Values estimated by a neural network for possibly hypothetical materials

## trigonal Ga2InAg3Ir6 (space group P-3m1)
ML-DFT (r2SCAN) results
shear modulus: 68 GPa

## BaCo2Si2 (space group I4/mmm)
ML-DFT (r2SCAN) results
mean linear thermal expansion at 300 K: 10.4 ppm/K

## hexagonal Ir3Y2NaBa3O13 (space group P63/mmc)
ML-DFT (r2SCAN) results
bulk modulus: 123 GPa

## tetragonal CoScGe2 (space group P4/nmm), (001) surface plane
ML-DFT (r2SCAN) results
work function: 4.80 eV

## Fm-3m HoTe(100) on I4122 CdAs2(110)
ML-r2SCAN+rVV10 with HSE06 band edges results
remark: this method failed a lab check; 4f levels left out
electron barrier: 0.01 eV

## orthorhombic CoHoSi2 (space group Cmcm)
ML-DFT-PBEsol results
resistivity at 300 K: 22.5 μΩ cm

## tetragonal Co2HfY (space group P4/mmm)
ML-DFT (r2SCAN) results
shear modulus: 66 GPa

## Pnma NiGe(101) on Pnma SnS(100)
ML-r2SCAN+rVV10 with HSE06 band edges results
remark: this method failed a lab check
electron barrier: 0.47 eV